Machine-learning estimates for known or invented materials:

With ML-r²SCAN, we obtain for the Au–C antisite pair in Au1 C2 In1 Ti4 (space group P6̄m2) (charge: 0) an energy to exchange two nearby atoms of 3.0 eV. Calculations on Sr-site Li in F11 Fr4 N3 Pb2 Sr6 (space group R3) with ML-HSE06 (remark: further charges may be stable) yield a transition level above valence band (0/-1) of 0.7 eV. Calculations on the tetragonal Pt₂Si(112)/tetragonal YPO₄(110) contact, fit 2 with ML-r²SCAN+rVV10 with HSE06 band edges (remark: this method failed a lab check) yield an electron barrier of 3.7 eV. With an ML model of a dielectric-dependent hybrid with spin–orbit coupling, we obtain for the junction between CaHfO₃ and Ag₀.₅K₀.₅TaO₃ on a (001) SrTiO₃ substrate (remark: this method failed a lab check) a hole barrier from the first layer into the second of -0.6 eV. With ML-r²SCAN, we obtain for the (101̄) Cu2 O7 Zn4 surface (space group P2₁/c) (from the bulk band edges) an ionization potential of 6.0 eV. With ML-r²SCAN, we obtain for the (311̄) Ag1 Co1 H6 Rb2 surface (space group C2/m) an ionization potential of 3.8 eV. With ML-HSE06, we obtain for the (001) O24 Si7 Sn1 Zn8 surface (space group Pmma) (from the bulk band edges) an ionization potential of 8.6 eV. Calculations on CaTeH₃₂C₃₀N₈ (space group P2₁) with ML-HSE06 yield a predicted band gap of 3.1 eV. With ML-r²SCAN, we obtain for Na2 Nd1 O4 Y1 (space group I4̄m2) a hole mass of 1.7 m_e. Calculations on Ba2 F10 N2 Pd1 V1 (space group P2₁/c) with ML-r²SCAN+U and HSE06 yield an electronic permittivity of 2.6. With ML-r²SCAN, we obtain for the (010) surface of CuHgBeAlTe4 (space group Pc) a surface energy of 0.2 J/m². With ML-r²SCAN with HSE06 band edges, we obtain for Ga-site Si in Cu1 Ga1 Se4 Zn2 (space group I4̄2m) (Δμ at the growth limit of lowest defect ΔHf) (remark: further charges may be stable) a formation energy with Fermi level in mid gap of 0.5 eV. Calculations on the full-Heusler Co₂MnSn(100)/zircon-type HfSiO₄(100) contact with ML-r²SCAN+rVV10 with HSE06 band edges (remark: this method failed a lab check) yield an electron barrier of 2.4 eV. Calculations on the ZrO₂/largely disordered AlBa interface, interfacial oxygen 4.5 nm⁻² with ML-r²SCAN (remark: a learned potential made the glass) yield a unrelaxed work of separation of 2.9 J/m². Calculations on Be2 H8 Li1 Y1 (space group P3̄m1) with ML-r²SCAN yield a bulk modulus of 39 GPa. Calculations on V4Cr2Mn3 (space group P-3m1) with ML-r²SCAN yield a predicted band gap of 0.0 eV. Calculations on F1 Hf1 N1 (space group P2₁/c) with ML-r²SCAN (remark: without LO-TO splitting) yield a top optical phonon of 800 cm⁻¹. Calculations on Li2 Se3 Sn1 (space group C2/m) with ML-r²SCAN yield a predicted band gap of 1.1 eV. Calculations on InAs(100) covered by HfRh₃ with ML-r²SCAN with HSE06 band edges (remark: this method failed a lab check) yield an electron barrier of -0.3 eV. Calculations on the (010) Nb5 Ti1 surface (space group Cmmm) with ML-r²SCAN yield a surface energy of 2.2 J/m². Calculations on HfSnSe4 (space group P-3m1) with ML-HSE06+D3 yield a predicted band gap of 0.7 eV. Calculations on Ti-site Si in zinc metatitanate (space group R3c) with an ML model of the study of a defect (r²SCAN, against HSE06's band edges, with one trapped carrier's self-interaction removed) (remark: further charges may be stable) yield a defect's formation energy in mid-gap, under the growth that favours it of 1.1 eV. Calculations on the junction between AlAs and In₀.₅Al₀.₅As₀.₈₇₅Sb₀.₁₂₅ on a (001) In₀.₃₇₅Ga₀.₆₂₅As substrate with ML-HSE06 with spin–orbit coupling (remark: this method failed a lab check) yield a hole barrier from the first layer into the second of -0.4 eV. With ML-HSE06 on a learned potential's paths, we obtain for Be diffusion via vacancies in zinc-blende beryllium telluride (ion charge: 2, path: the easiest) a migration barrier of 1.7 eV.